Output of a DFT surrogate for possibly hypothetical materials.

ML-DFT-HSE06 run on (010) Cd2MgSe3 surface in Cc, from the bulk band edges finished: ionization potential = 6.57 eV